ML estimates for materials that may not exist (not first-principles results):

[ML-r²SCAN+U] orthorhombic SrWO3F2 (#63), 300 K: k_L (no isotope scattering) = 1.9 W m⁻¹ K⁻¹
[ML-r2SCAN meta-GGA] tetragonal Ba2SnO4 (#130), Ba–Sn antisite pair, charge: 0: formation energy of a close antisite pair = 5.8 eV
[ML-r²SCAN+rVV10] BiPO2F2 (Pnma): enthalpy of formation = -2.1 eV atom⁻¹
[ML-r²SCAN+rVV10 with HSE06 band edges] Ba2ZnN2(101) (I4/mmm)/Bi2TeO6(010) (Cmce) junction: E_v(Ba2ZnN2) - E_v(Bi2TeO6) = 2.1 eV
[ML-r²SCAN with HSE06 band edges] Ni5Ga3 on Si(110), with segregated Ti (remark: this method failed a lab check): barrier height Φ_Bn = 0.5 eV
[ML-HSE06 hybrid DFT] orthorhombic TaTlSiO5 (#19): optical dielectric constant = 3.8
[ML-r²SCAN+rVV10] amorphous Ti84La16 oxide (remark: a learned potential made the glass): formation energy = -3.4 eV atom⁻¹
[ML-r²SCAN+rVV10] amorphous Si72Ba21P7 oxide (remark: a learned potential made the glass): Young's modulus E = 53 GPa
[ML-r2SCAN meta-GGA] hexagonal Ba2CaO2F2 (#185): conduction-band effective mass = 0.6 m_0
[ML-r²SCAN+rVV10 with HSE06 band edges] CaO(100) (Fm-3m)/RbLaS2(10-14) (R-3m) junction, lattice match 2: E_v(CaO) - E_v(RbLaS2) = -0.6 eV
[ML-r2SCAN meta-GGA] Rh host with In solute at T = 600 K: free energy of solute segregation to grain boundaries = -0.5 eV
[ML-r²SCAN+rVV10] rhombohedral ordered Sn0.125Ge0.875O (#160): mean linear CTE at 300 K = 11 ppm/°C
[ML-r²SCAN+rVV10] triclinic ordered K0.5Rb0.5TlHgCl4 (#2): effective mass of holes = 2.8 m_0
[ML-r²SCAN+rVV10] bilayer VCoS2 (remark: this method failed a lab check): W_sep = 0.40 J/m2
[ML-r²SCAN+rVV10 with HSE06 band edges] La(001) deposited on α-silicon nitride-type Si3N4(0001): barrier height Φ_Bn = 3.4 eV
[ML-DFT (PBEsol)] cubic Fe4ZnAl3 (#229): compression modulus = 186 GPa
[ML-r²SCAN+D3] amorphous Si32Te31Sb28As9 (remark: a learned potential made the glass): formation energy = 0.1 eV atom⁻¹
[ML-r2SCAN meta-GGA] orthorhombic SrAl2C2 (#62) (remark: without LO-TO splitting): maximum zone-center phonon frequency (no LO-TO splitting) = 727 cm-1
[ML-r²SCAN with hybrid band edges] amorphous Zr0.6Er0.4O1.8 on monolayer MoS2 (remark: a learned potential made the glass; this method failed a lab check; 4f levels left out): conduction-edge offset (Zr0.6Er0.4O1.8 relative to MoS2) = 2.7 eV
[ML-r²SCAN+rVV10] triclinic Li2YAl3As6 (#1): isotopically pure average lattice thermal conductivity at 300 K (r2SCAN, BTE) = 3 W m⁻¹ K⁻¹
[ML-r2SCAN meta-GGA] triclinic TlMo4S8 (#2): compression modulus = 38 GPa
[ML-r2SCAN meta-GGA] Pd host with Ir solute at T = 600 K: free energy of solute segregation to grain boundaries = -0.1 eV
[ML-r²SCAN and r²SCAN+rVV10] tetragonal SrAc2Se4 (#122): optical dielectric constant = 6.7
[ML-r2SCAN meta-GGA] amorphous Si0.76Ta0.24O1.15N0.65 (remark: a learned potential made the glass): formation energy = -2.1 eV atom⁻¹